Machine-learning estimates for known or invented materials.

formula & symmetry & method & optical dielectric constant calculated with r2SCAN \\
\hline
tetragonal MgIn₂SiN₄ & I4̄2m, No. 121 & ML-DFT (r2SCAN) & 5.45 \\